Formula; Symmetry; Case; Theory; Remark; E(+/0) - E_VBM [eV]
YMoN3 (yttrium molybdenum nitride); #15; point defect Mo_i; ML-r2SCAN with HSE06 band edges; further charges may be stable; 2.25
Ag4Ge2Te3Se3; #1; point defect Vac_Ge; ML-r2SCAN with HSE06 band edges; further charges may be stable; 0.31
cubic scandium trifluoride; -; point defect Hf_Sc; ML-HSE06; further charges may be stable; 7.76
HgMg2SeS2; P1; La on Hg's site; ML-HSE06; further charges may be stable; 2.48